# Approximate values from a learned model for materials that may not exist

Calculations on Nb<sub>5</sub>Al<sub>3</sub> (I4/mcm) with ML-r2SCAN, quasi-harmonic to first order yield a mean linear thermal expansion coefficient at 300 K from r2SCAN of 6.9 10⁻⁶/K.
Calculations on Ni<sub>4</sub>SnPoIrRh<sub>4</sub> (P4/mmm) with ML-r²SCAN yield a ΔH<sub>f</sub> of -0.04 eV per atom.
With ML-r²SCAN, we obtain for ScHf<sub>2</sub>N (R3m) an estimated E<sub>gap</sub> of 0.00 eV.
Calculations on the (010) surface of Tl2Cd2InV3O12 (Cc) with ML-r²SCAN yield an ionisation energy of 6.65 eV.
With ML-r²SCAN, we obtain for a (10-10)-oriented surface of Tb<sub>5</sub>NiPb<sub>3</sub> (P6<sub>3</sub>/mcm) a WF of 4.14 eV.
With ML-r²SCAN, we obtain for a (110)-oriented surface of Sc<sub>2</sub>MgZr (P4/mmm) a WF of 3.65 eV.
With ML-HSE06, we obtain for Ac<sub>4</sub>MgTi<sub>3</sub>O<sub>12</sub> (P-1) an electronic dielectric constant of 4.88.
Calculations on a neutral N vacancy in Hf7Mo9AuN6 (P1) (N-rich) with ML-r²SCAN yield a formation energy of 3.22 eV.
Calculations on a (010)-oriented surface of NaSr<sub>2</sub>OsO<sub>6</sub> (P2<sub>1</sub>/c) with ML-r²SCAN yield a WF of 4.48 eV.
With ML-r²SCAN, we obtain for a (001)-oriented surface of Li<sub>4</sub>Mg<sub>2</sub>Sc<sub>2</sub>TeO<sub>9</sub> (P2<sub>1</sub>) an ionisation energy of 4.56 eV.
With ML-r²SCAN, we obtain for a-Al<sub>2</sub>O<sub>3</sub> covered by crystalline TiW (remark: a learned potential made the glass; this method failed a lab check) an EWF of 4.06 eV.
With ML-r²SCAN, we obtain for NaYS<sub>2</sub> (R-3m) an electron effective mass of 0.55 m_0.
With ML-r²SCAN, we obtain for PbZrO<sub>3</sub> (R3m) a hole effective mass m<sub>h</sub>* of 0.77 m_0.
Calculations on ScTaC2 (P4/mmm) with ML-r²SCAN yield a ΔH<sub>f</sub> of -0.80 eV per atom.
Calculations on LiTiMnF<sub>6</sub> (C2/c) with ML-HSE06 yield an estimated E<sub>gap</sub> of 3.21 eV.
With ML-r2SCAN+rVV10 with HSE06 band edges, we obtain for cubic BaO(100) covered by hexagonal MoSe<sub>2</sub>(0001) a valence band offset E<sub>v</sub>(MoSe<sub>2</sub>) − E<sub>v</sub>(BaO) of -0.25 eV.